SrLaFeWO6 [P1] was studied in ML-r2SCAN+U and HSE06, where its α_el equals 17.4 Å³ per formula unit.
Within ML-r2SCAN+U and HSE06, SrScCoSnO6 [P1] is found to have an α_el of 15.3 Å³ per formula unit.
CaAl2Se2S2 [Ama2] was studied in ML-DFT-HSE06, where its α_el equals 22.2 Å³ per formula unit.
Mg6PtSe8 [Fm-3m] was studied in ML-DFT-HSE06, where its α_el equals 51.2 Å³ per formula unit.
Within ML-r2SCAN and r2SCAN+rVV10, Be4SeS3 [R3m] is found to have an α_el of 16.8 Å³ per formula unit.
Ba4Zn6SbF22 [Cm] was studied in ML-DFT-HSE06, where its α_el equals 34.6 Å³ per formula unit.
Within ML-DFT-HSE06, BeCdCu7O16 [P1] is found to have an α_el of 38.2 Å³ per formula unit.
Within ML-DFT-HSE06, C11H12N2O2 [P21/c] is found to have an α_el of 21.4 Å³ per formula unit.
Ca6PdO8 [Fm-3] was studied in ML-DFT-r2SCAN, where its α_el equals 26.3 Å³ per formula unit.
Within ML-DFT-HSE06, LuSnO3 [Pnma] is found to have an α_el of 8.6 Å³ per formula unit.
Sr2BN2I [P21/m] was studied in ML-DFT-HSE06, where its α_el equals 15.5 Å³ per formula unit.
Within ML-DFT-r2SCAN, SrIrMoO6 [P21/m] is found to have an α_el of 19.0 Å³ per formula unit.
BaYCl5 [C2/c] was studied in ML-r2SCAN+rVV10 and HSE06, where its α_el equals 19.0 Å³ per formula unit.
Li3Ca4Sb4Cl6O13 [P63mc] was studied in ML-DFT-HSE06, where its α_el equals 52.4 Å³ per formula unit.
Nb2Ir2GeSb [I-42d] was studied in ML-DFT-r2SCAN, where its α_el equals 23.5 Å³ per formula unit.
Within ML-DFT-HSE06, LaCrPoO6 [P-31c] is found to have an α_el of 16.5 Å³ per formula unit.
Within ML-DFT-HSE06, CaRh2O4 [Fd-3m] is found to have an α_el of 11.9 Å³ per formula unit.
Within ML-DFT-HSE06, La2In3Cl5O14 [Imm2] is found to have an α_el of 43.6 Å³ per formula unit.
Within ML-r2SCAN and r2SCAN+rVV10, Cu2SnTe2S [Cmc21] is found to have an α_el of 30.6 Å³ per formula unit.
Within ML-DFT-r2SCAN, Ca2Ge [Pnma] is found to have an α_el of 15.9 Å³ per formula unit.
FrYSe2 [P63/mmc] was studied in ML-DFT-HSE06, where its α_el equals 18.5 Å³ per formula unit.
RbKCrO3 [P-1] was studied in ML-DFT-HSE06, where its α_el equals 9.6 Å³ per formula unit.
Mo3WBr6Cl2O4 [P-1] was studied in ML-DFT-r2SCAN, where its α_el equals 47.6 Å³ per formula unit.
Within ML-r2SCAN and HSE06, Sr4TcO6 [R-3c] is found to have an α_el of 19.2 Å³ per formula unit.